Rough figures, taken from calculations and perturbed at random.

The predicted energy to transfer the dopant from the In<sub>0.5</sub>Ga<sub>0.5</sub>P interior to the interface for Fe_Al, Fe_Ga or Fe_In at the In<sub>0.5</sub>Al<sub>0.5</sub>P/In<sub>0.5</sub>Ga<sub>0.5</sub>P(001) interface (1.55×10¹⁴/cm²), using approximate r2SCAN, is 0.0 eV.
Note on Fe in place of Ga or In at the interface of In0.25Ga0.75N on GaN(0001) (2.85×10¹⁴ per cm²) (remark: a nearly equal site gives another shift): energy to transfer the dopant from the GaN interior to the interface with approximate r2SCAN is -0.1 eV.
At the approximate HSE06 level, the dopant segregation energy (interface minus Ge bulk) for Tl in place of Ge at the interface of GaAs on Ge(110) (1.46×10¹⁴ per cm²) is about -0.14 eV.
In the approximate r2SCAN description of Si_Al, Si_Ga or Si_In at the In<sub>0.5</sub>Al<sub>0.5</sub>P/In<sub>0.5</sub>Ga<sub>0.5</sub>P(001) interface (1.55×10¹⁴/cm²), the energy to transfer the dopant from the In<sub>0.5</sub>Al<sub>0.5</sub>P interior to the interface is about -0.1 eV.
Next is Fe in place of Al, Ga or In at the interface of In0.5Al0.5As on In0.5Ga0.5As(001) (1.44×10¹⁴ per cm²), where approximate r2SCAN puts the energy to transfer the dopant from the In<sub>0.5</sub>Al<sub>0.5</sub>As interior to the interface at -0.02 eV.
Turning to the GaAs/Ge(001) interface containing Li interstitials (1.55×10¹⁴/cm²), the approximate HSE06 energy to transfer the dopant from the GaAs interior to the interface amounts to -0.29 eV.
In approximate HSE06, the energy to transfer the dopant from the Si<sub>0.25</sub>Ge<sub>0.75</sub> interior to the interface associated with interstitial hydrogen at the interface of germanium grown on (001)-oriented Si<sub>0.25</sub>Ge<sub>0.75</sub> (1.59×10¹⁴/cm²) (remark: the alloy is an ordered stand-in) is about 0.1 eV.
Property: energy to transfer the dopant from the In<sub>0.25</sub>Ga<sub>0.75</sub>As interior to the interface; system: Be incorporated on Ga or In sites at the In<sub>0.25</sub>Ga<sub>0.75</sub>As/GaAs(001) heterojunction interface (0.78×10¹⁴/cm²); approximate r2SCAN value: 0.03 eV.
Checked the approximate r2SCAN dopant segregation energy (interface minus Si bulk) for Al substituting for Ge or Si at the Si<sub>0.5</sub>Ge<sub>0.5</sub>/Si(110) heterointerface (1.19×10¹⁴/cm²) (remark: the alloy is an ordered stand-in) and got about -0.33 eV.
With exchange and correlation described by approximate r2SCAN, the dopant segregation energy (interface minus Si bulk) for the Si<sub>0.5</sub>Ge<sub>0.5</sub>/Si(001) interface containing Cu interstitials (1.69×10¹⁴/cm²) (remark: another sort of site lies lower; the alloy is an ordered stand-in) is about 0.04 eV.
Density functional theory with approximate HSE06 puts the energy to transfer the dopant from the Si<sub>0.75</sub>Ge<sub>0.25</sub> interior to the interface for B in place of Ge or Si at the interface of Si on Si0.75Ge0.25(001) (1.66×10¹⁴ per cm²) (remark: the alloy is an ordered stand-in) at about 0.0 eV.
For the GaAs/Ge(110) interface containing Br interstitials (1.46×10¹⁴/cm²) (remark: another sort of site lies lower), approximate HSE06 gives the dopant segregation energy (interface minus Ge bulk) as about -0.31 eV.
The energy to transfer the dopant from the In<sub>0.5</sub>Al<sub>0.5</sub>As interior to the interface obtained with approximate HSE06 for Bi incorporated on As or P sites at the In<sub>0.5</sub>Al<sub>0.5</sub>As/InP(001) heterojunction interface (1.43×10¹⁴/cm²) is about -0.12 eV.
For reference, the approximate HSE06 energy to transfer the dopant from the In<sub>0.5</sub>Ga<sub>0.5</sub>As interior to the interface for Zn_Al, Zn_Ga or Zn_In at the In<sub>0.5</sub>Al<sub>0.5</sub>As/In<sub>0.5</sub>Ga<sub>0.5</sub>As(001) interface (1.44×10¹⁴/cm²) is 0.05 eV.
